Surrogate-model predictions

α-quartz SiO2, Na on Si's site next to interstitial Na; estimated HSE06 (remark: shallow levels aren't counted); ε(0/-1) measured down from the conduction band edge: 5.32 eV
α-CaF2, first-neighbour pair formed by W on the Ca sublattice and the Ni_i defect; ML-HSE06 (remark: shallow levels aren't counted); E_C − ε(+3/+2): 5.56 eV
bixbyite Sc2O3, Y_Sc-V_O complex; ML-HSE06 (remark: shallow levels aren't counted); ε(+2/+1) measured down from the conduction band edge: 2.29 eV
bulk hexagonal BN, Br_N-Li_i complex; ML-estimated HSE06 (remark: shallow levels aren't counted); depth of the 0/-1 level below the CBM: 0.6 eV
HfZrO4 [Pc], nearest-neighbour configuration of the Ge-on-Hf substitution and W occupying one Hf site, an ordered alloy; ML-predicted HSE06 (remark: shallow levels aren't counted); +3/+2 transition level relative to the CBM (downward): 5.26 eV
2H-AlN, Mn occupying one Al site directly beside the Fe-on-Al substitution; surrogate HSE06 (remark: shallow levels aren't counted); transition level below conduction band (+1/0): 4.29 eV
diamond cubic Si [Fd-3m], complex of an extra, interstitial Cl atom and a Mn atom at an interstitial site; ML-predicted HSE06 (remark: shallow levels aren't counted); ε(+2/+1) measured down from the conduction band edge: 0.63 eV
baddeleyite (ZrO2), Nb on Zr's site next to interstitial Be; surrogate HSE06 (remark: shallow levels aren't counted); transition level below conduction band (+2/+1): 1.52 eV